Surrogate-model predictions

BeF2(10-10) with a Ti5Al2C3(0001) overlayer / ML-predicted r2SCAN+rVV10 (remark: this method failed a lab check: work of separation) / work of separation 1.71 J/m²
Ca(111) with a NiSb(0001) overlayer / ML-predicted r2SCAN+rVV10 / work of separation 2.77 J/m²
Th(110) with an Y2BiO2(001) overlayer / ML-predicted r2SCAN+rVV10 / work of separation 2.29 J/m²
BaH2(011) with a Nb3Se4(11-20) overlayer / ML-predicted r2SCAN+rVV10 (remark: this method failed a lab check: work of separation) / work of separation 0.81 J/m²
Mo(110) on Al2SiO5(101) (andalusite structure) / ML-predicted r2SCAN+rVV10 (remark: this method failed a lab check: a work of adhesion's change between two substrates) / work of separation 1.41 J/m²
P6/mmm HfB2(10-11) on P-31c Ti3O(0001) / ML-predicted r2SCAN+rVV10 / work of separation 4.54 J/m²
NdB3O6(10-1) with a TbN(100) overlayer / ML-predicted r2SCAN+rVV10 / work of separation 1.29 J/m²
Pm-3m NiAl(110) on I4/mmm Na4OI2(001) / ML-predicted r2SCAN+rVV10 (remark: this method failed a lab check: work of separation) / work of separation 0.34 J/m²
BaZrN2(001) with a CsBr(110) overlayer / ML-predicted r2SCAN+rVV10 / work of separation 0.46 J/m²
HfSiS(001) with a Mo3Si(100) overlayer / ML-predicted r2SCAN+rVV10 / work of separation 1.87 J/m²
GeAsSe(001) with a TbMg(100) overlayer / ML-predicted r2SCAN+rVV10 (remark: this method failed a lab check: work of separation) / work of separation 2.71 J/m²
Cr3C2(001) with a MgAg(110) overlayer / ML-predicted r2SCAN+rVV10 / work of separation 2.78 J/m²
BP(111)B with a ZrSe2(0001) overlayer / ML-predicted r2SCAN+rVV10 / work of separation 0.45 J/m²
La2O2Te(101) with a SnSe(100) [Pnma] overlayer / ML-predicted r2SCAN+rVV10 / work of separation 0.61 J/m²
Fddd TiSi2(001) on Fd-3m HfMo2(111) / ML-predicted r2SCAN+rVV10 / work of separation 4.67 J/m²
Sr(111) on HfSi2(101) (C49 structure) / ML-predicted r2SCAN+rVV10 (remark: this method has passed no lab check, and failed one on pairs that react) / work of separation 1.83 J/m²